Surrogate-model predictions

compound  method  remark  interfacial work of separation [J/m2]
Pt3Sn(111)/YTaO4(010) (M′-fergusonite type) interface  estimated r2SCAN+rVV10  this method failed a lab check: a work of adhesion's change between two substrates  0.66
LaRh2(111)/ScPd3(111)  estimated r2SCAN+rVV10  -  3.04
SiC(110) (F-43m)/Sr2GeSe4(010)  estimated r2SCAN+rVV10  -  1.08
RbBr(110)/ZnTe(110)  estimated r2SCAN+rVV10  -  0.22
TaS3(10-2)/CuAu(110)  estimated r2SCAN+rVV10  -  0.78
Al(110)/Nb3Al2C(100)  estimated r2SCAN+rVV10  -  3.37
HoTl(100)/LaRh(001)  estimated r2SCAN+rVV10  -  2.43
monoclinic MoO2(100)/RbLuO2(0001)  estimated r2SCAN+rVV10  this method failed a lab check: work of separation  0.43
Fm-3m Cu(110) on F-43m TiPtGe(110)  estimated r2SCAN+rVV10  this method failed a lab check: work of separation  3.36
Gd2BiO2(101)/rhombohedral Ga2O3(01-12)  estimated r2SCAN+rVV10  this method failed a lab check: work of separation  1.81
PaN(100)/cubic GaN(110)  estimated r2SCAN+rVV10  this method failed a lab check: work of separation  2.22
Nb2C(100)/VTc(110)  estimated r2SCAN+rVV10  -  3.85
Ga(010) on MoO2(−101) (tugarinovite structure)  estimated r2SCAN+rVV10  this method has passed no lab check, and failed one on pairs that react  1.23
Na(110)/ScTe(10-11)  estimated r2SCAN+rVV10  -  0.74
P4/mmm FePt(001) on Fm-3m TbN(100)  estimated r2SCAN+rVV10  this method failed a lab check: work of separation  2.68
SrSi6N8(110)/CaF2(110)  estimated r2SCAN+rVV10  -  1.01